{"compound": "Ti2SnO5", "space_group": "Pbca, orthorhombic", "method": "ML-r²SCAN", "mean κ_lat at room temperature with no phonon–isotope scattering (r2SCAN phonon BTE) [W m-1 K-1]": 2.64}
{"compound": "AgPtPS2", "space_group": "P21/c, monoclinic", "method": "an ML model of a calculation of effective masses (r²SCAN on HSE06's structure, without spin-orbit coupling)", "mean hole effective mass mh* [m₀]": 0.78}
{"compound": "W(110) on KTaO3(110)", "method": "ML-r²SCAN+rVV10 with HSE06 band edges", "n-SBH [eV]": -0.30}
{"compound": "Ca2Pt3O8", "space_group": "C2/m, monoclinic", "method": "ML-r²SCAN", "remark": "without LO-TO splitting", "highest optical phonon frequency at Γ [1/cm]": 643}
{"compound": "Hg6SiPo4S4", "space_group": "F-43m, cubic", "method": "ML-HSE", "estimated electronic band gap [eV]": 0.06}
{"compound": "non-crystalline Al0.4Si0.3Zr0.17W0.13O1.93", "method": "ML-r²SCAN+rVV10", "remark": "a learned potential made the glass", "mass per unit volume [g cm⁻³]": 3.77}
{"compound": "non-crystalline Zr0.59Ti0.24La0.17O1.915", "method": "ML-r²SCAN+rVV10", "remark": "a learned potential made the glass", "modulus of elasticity [GPa]": 123}
{"compound": "TlLi3GeO4", "space_group": "P-1", "method": "ML-r²SCAN", "electron effective mass [m₀]": 0.90}
{"compound": "Sb2O5", "space_group": "I-4", "method": "ML-r²SCAN", "ε_elec from r2SCAN": 4.10}
{"compound": "CsY3Bi5RuO19", "space_group": "P21/c, monoclinic", "method": "ML-HSE", "estimated electronic band gap [eV]": 1.06}
{"compound": "Ti36N11HTe18", "space_group": "C2, monoclinic", "method": "ML-r²SCAN", "estimated electronic band gap [eV]": 0.00}
{"compound": "Mg3Al3N5", "space_group": "P2/m, monoclinic", "system": "(001) facet", "method": "ML-r²SCAN", "VBM depth below vacuum [eV]": 3.70}
{"compound": "PbTiO3/Ba0.5Pb0.5TiO3 heterostructure on GdScO3(001)", "method": "an ML model of a dielectric-dependent hybrid + SOC", "remark": "this method failed a lab check", "CBM of the second layer relative to the first layer [eV]": -0.09}
{"compound": "YMo2SbO9", "space_group": "C2/c, monoclinic", "system": "F_O", "method": "ML-r²SCAN with HSE06 band edges", "remark": "further charges may be stable", "(+1/0) donor level above the valence band [eV]": 2.81}
{"compound": "SrSn2Se3", "space_group": "P-3m1, trigonal", "method": "ML-r²SCAN+rVV10", "electron effective mass [m₀]": 0.216}
{"compound": "LaCuO3(11-20)/LaRh(010) interface", "method": "ML-r²SCAN+rVV10", "remark": "this method failed a lab check", "interfacial work of separation [J/m2]": 4.01}